{"formula": "amorphous In41Sn33Zn26 oxide", "xc": "ML-r2SCAN+rVV10", "remark": "a learned potential made the glass", "formation energy [eV/atom]": -1.73}
{"formula": "non-crystalline MgO–P2O5 (89.5 mol% MgO, 10.5 mol% P2O5)", "xc": "ML-r2SCAN+rVV10", "remark": "a learned potential made the glass", "formation energy [eV/atom]": -2.88}
{"formula": "a-Ni47Co16B20P17 (at.%)", "xc": "ML-DFT (r2SCAN)", "remark": "a learned potential made the glass", "formation energy [eV/atom]": -0.23}
{"formula": "non-crystalline TiO2–MgO–ZrO2 (64 mol% TiO2, 22 mol% MgO, 14 mol% ZrO2)", "xc": "ML-r2SCAN+rVV10", "remark": "a learned potential made the glass", "formation energy [eV/atom]": -3.32}
{"formula": "non-crystalline La2O3–Al2O3–HfO2 (47.4 mol% La2O3, 28.1 mol% Al2O3, 24.6 mol% HfO2)", "xc": "ML-r2SCAN+rVV10", "remark": "a learned potential made the glass", "formation energy [eV/atom]": -3.60}
{"formula": "amorphous Si29Al41C21H9 at 2.250 g/cm³", "xc": "ML-r2SCAN+rVV10", "remark": "a learned potential made the glass", "formation energy [eV/atom]": 0.10}
{"formula": "amorphous Mg85Ti15 oxynitride with 20% N", "xc": "ML-r2SCAN+rVV10", "remark": "a learned potential made the glass", "formation energy [eV/atom]": -2.51}
{"formula": "a-Fe52Mo25Li23 (at.%)", "xc": "ML-DFT (r2SCAN)", "remark": "a learned potential made the glass", "formation energy [eV/atom]": 0.29}
{"formula": "amorphous Si71Ni29 oxynitride with 86% N", "xc": "ML-r2SCAN+rVV10", "remark": "a learned potential made the glass", "formation energy [eV/atom]": -1.14}
{"formula": "non-crystalline P24Te11Se65 (at.%)", "xc": "ML-r2SCAN+rVV10", "remark": "a learned potential made the glass", "formation energy [eV/atom]": 0.03}
{"formula": "non-crystalline Hf0.71Mg0.29O0.68N0.68", "xc": "ML-r2SCAN+rVV10", "remark": "a learned potential made the glass", "formation energy [eV/atom]": -2.53}
{"formula": "non-crystalline Ge11As46Te43 (at.%)", "xc": "ML-r2SCAN+rVV10", "remark": "a learned potential made the glass", "formation energy [eV/atom]": 0.10}
{"formula": "non-crystalline La0.9Al0.1O0.64N0.57", "xc": "ML-r2SCAN+rVV10", "remark": "a learned potential made the glass", "formation energy [eV/atom]": -2.51}
{"formula": "non-crystalline ZrO2–MgO–TiO2 (41 mol% ZrO2, 29 mol% MgO, 30 mol% TiO2)", "xc": "ML-r2SCAN+rVV10", "remark": "a learned potential made the glass", "formation energy [eV/atom]": -3.40}
{"formula": "non-crystalline TiO2–Nb2O5–SiO2 (85.1 mol% TiO2, 10.5 mol% Nb2O5, 4.4 mol% SiO2)", "xc": "ML-r2SCAN+rVV10", "remark": "a learned potential made the glass", "formation energy [eV/atom]": -3.19}
{"formula": "amorphous Al54Mn46 oxide", "xc": "ML-r2SCAN+rVV10", "remark": "a learned potential made the glass", "formation energy [eV/atom]": -2.46}
{"formula": "amorphous Sr57Mg19B14Ti10 oxynitride with 10% N", "xc": "ML-r2SCAN+rVV10", "remark": "a learned potential made the glass", "formation energy [eV/atom]": -2.87}
{"formula": "non-crystalline Si0.53Mg0.25Nb0.22O0.74N0.74", "xc": "ML-r2SCAN+rVV10", "remark": "a learned potential made the glass", "formation energy [eV/atom]": -2.00}
{"formula": "amorphous La51B30Si19 oxide", "xc": "ML-r2SCAN+rVV10", "remark": "a learned potential made the glass", "formation energy [eV/atom]": -3.34}
{"formula": "non-crystalline Mo27Co8W3B62 (at.%)", "xc": "ML-DFT (r2SCAN)", "remark": "a learned potential made the glass", "formation energy [eV/atom]": -0.09}
{"formula": "non-crystalline Si4Te73Se23 (at.%)", "xc": "ML-r2SCAN+rVV10", "remark": "a learned potential made the glass", "formation energy [eV/atom]": 0.08}
{"formula": "non-crystalline SiO2–Li2O (90.7 mol% SiO2, 9.3 mol% Li2O)", "xc": "ML-r2SCAN+rVV10", "remark": "a learned potential made the glass", "formation energy [eV/atom]": -2.92}
{"formula": "non-crystalline Si0.63La0.26B0.11O1.32N0.33", "xc": "ML-r2SCAN+rVV10", "remark": "a learned potential made the glass", "formation energy [eV/atom]": -2.74}
{"formula": "amorphous Ta57Nb43 oxide", "xc": "ML-r2SCAN+rVV10", "remark": "a learned potential made the glass", "formation energy [eV/atom]": -2.94}
{"formula": "non-crystalline Na2O–La2O3 (59 mol% Na2O, 41 mol% La2O3)", "xc": "ML-r2SCAN+rVV10", "remark": "a learned potential made the glass", "formation energy [eV/atom]": -2.65}
{"formula": "non-crystalline Hf0.59Mg0.41O0.23N0.91", "xc": "ML-r2SCAN+rVV10", "remark": "a learned potential made the glass", "formation energy [eV/atom]": -1.90}
{"formula": "amorphous Zn61Ga29Ni10 oxide", "xc": "ML-r2SCAN+rVV10", "remark": "a learned potential made the glass", "formation energy [eV/atom]": -1.70}
{"formula": "amorphous Si45Ni31B24 oxide", "xc": "ML-r2SCAN+rVV10", "remark": "a learned potential made the glass", "formation energy [eV/atom]": -2.57}
{"formula": "non-crystalline TiO2–Ta2O5–Bi2O3–Al2O3 (78.8 mol% TiO2, 8.5 mol% Ta2O5, 6.7 mol% Bi2O3, 6.1 mol% Al2O3)", "xc": "ML-r2SCAN+rVV10", "remark": "a learned potential made the glass", "formation energy [eV/atom]": -3.08}
{"formula": "non-crystalline SnO2–In2O3–P2O5 (61.1 mol% SnO2, 20.1 mol% In2O3, 18.8 mol% P2O5)", "xc": "ML-r2SCAN+rVV10", "remark": "a learned potential made the glass", "formation energy [eV/atom]": -1.98}
{"formula": "non-crystalline MgO–ZrO2–Nb2O5 (43.4 mol% MgO, 42.3 mol% ZrO2, 14.3 mol% Nb2O5)", "xc": "ML-r2SCAN+rVV10", "remark": "a learned potential made the glass", "formation energy [eV/atom]": -3.21}
{"formula": "amorphous Ta55Ge18Zr16Ga11 oxide", "xc": "ML-r2SCAN+rVV10", "remark": "a learned potential made the glass", "formation energy [eV/atom]": -2.81}